Estimates for ideal, clean interfaces

* Ti$_3$B$_4$ (001) deposited on LaFeO$_3$ (100): surrogate r2SCAN+rVV10 (remark: this method failed a lab check: work of separation) W$_{sep}$ 2.79 J m-2
* Hf$_3$Al$_3$C$_5$ (0001) deposited on PtCoO$_2$ (11$\bar{2}$0): surrogate r2SCAN+rVV10 W$_{sep}$ 3.59 J m-2
* InGaSb$_2$ (100) [zincblende (110)] deposited on CuAlS$_2$ (110): surrogate r2SCAN+rVV10 W$_{sep}$ 0.33 J m-2
* ScAs (100) deposited on Au (100): surrogate r2SCAN+rVV10 W$_{sep}$ 1.7 J m-2
* SiC$_2$N$_4$ (100) deposited on AgInO$_2$ (01$\bar{1}$2): surrogate r2SCAN+rVV10 W$_{sep}$ 0.94 J m-2
* Fm-3m LuS(100) on Pbam Y4C5(010): surrogate r2SCAN+rVV10 W$_{sep}$ 2.5 J m-2
* Mg (10$\bar{1}$0) deposited on RaF$_2$ (111): surrogate r2SCAN+rVV10 (remark: this method failed a lab check: work of separation) W$_{sep}$ 0.61 J m-2
* ScGe (001) deposited on La$_2$BiO$_2$ (101): surrogate r2SCAN+rVV10 W$_{sep}$ 1.4 J m-2
* Ti$_3$AlN (111) deposited on Ag$_2$SeO$_4$ (001): surrogate r2SCAN+rVV10 (remark: this method failed a lab check: work of separation) W$_{sep}$ 5.29 J m-2
* P63/mmc Mo2GaC(10-10) on Pm-3m MgAu(110): surrogate r2SCAN+rVV10 W$_{sep}$ 1.5 J m-2
* A15 W (110) deposited on AgAlO$_2$ (10$\bar{1}$0): surrogate r2SCAN+rVV10 (remark: this method failed a lab check: work of separation) W$_{sep}$ 2.48 J m-2
* NiAl (110)/Sr$_2$TiO$_4$ (001) interface: surrogate r2SCAN+rVV10 (remark: this method failed a lab check: a work of adhesion's change between two substrates) W$_{sep}$ 1.05 J m-2
* Im-3m Nb(111) on Fm-3m Co2MnGe(111): surrogate r2SCAN+rVV10 W$_{sep}$ 4.73 J m-2
* C2/m TaAs2(20-1) on P42/nmc Nb4O5(101): surrogate r2SCAN+rVV10 W$_{sep}$ 1.78 J m-2
* CuAl$_2$ (211) deposited on KDyS$_2$ (10$\bar{1}$4): surrogate r2SCAN+rVV10 (remark: this method failed a lab check: work of separation) W$_{sep}$ 0.92 J m-2
* P63/mmc Ti2AlN(0001) on Pnma Ni2Si(001): surrogate r2SCAN+rVV10 W$_{sep}$ 4.95 J m-2